Q: What does ML-r²SCAN+rVV10 give for amorphous Ge19S55Si26 (remark: a learned potential made the glass)?
A: The ρ is 2.4 g/cm3.